A fitted model's guesses for real and hypothetical materials

Calculations on MgAl2S4 (R-3m) with ML-r2SCAN and r2SCAN+rVV10 yield a static dielectric constant of 7.7.

With ML-r2SCAN meta-GGA, we obtain for Lu2Mn7Si2Hg7O21 (C2/m) a static dielectric constant of 12.8.

With ML-PBE0, we obtain for RhFeS3 (#167) a static dielectric constant of 25.4.

With ML-r2SCAN meta-GGA, we obtain for Ba3SnO5 (#38) a static dielectric constant of 23.2.